Surrogate-model predictions for real and hypothetical materials (not first-principles results):

- orthorhombic Mg14NiZn (Amm2): ML-r2SCAN meta-GGA wavelength (dip in reflectance) 603 nm
- TiZn2Au (P4/mmm): ML-r2SCAN meta-GGA interband ε2 (3 eV) 13.5
- orthorhombic Hf4GeP7 (Pmm2): ML-r2SCAN meta-GGA rms Fermi velocity 6.78 ×10⁵ m/s
- tetragonal Sr4PbTe5 (I4/m): ML-r2SCAN meta-GGA cohesive energy with spin-orbit coupling 3.62 eV/atom
- tetragonal SrMg4ScSi2Ge2 (I4mm): ML-r2SCAN meta-GGA longitudinal sound speed 5.85 km/s
- Th4Sn2CO (P31m): ML-r2SCAN meta-GGA absorption of a small sphere in water (400 to 700 nm) 15.1 μm²/μm³
- monoclinic K2Rb2CdCl6 (C2/m): ML-r2SCAN+SOC r2SCAN gap with the coupling 4.60 eV
- rhombohedral KAsS2 (R-3): ML-HSE06 hybrid DFT electronic polarisability 14.4 Å³ per formula unit
- cubic CuCo2 (Fd-3m): ML-r2SCAN meta-GGA bulk over shear modulus 2.62
- Rb2NaBi2Cl9 (P321): ML-r2SCAN+rVV10 shifted to the HSE06 gap direct absorption at 589 nm 0.0 per μm
- Ca4Al2In9SiGe12 (P63/mmc): ML-r2SCAN meta-GGA reflectance (dip in reflectance) 55.1 %
- monoclinic KTaW2Te3 (P21/m): ML-r2SCAN+rVV10 resistivity times mean free path along worst axis 447 ×10⁻¹⁶ Ω m²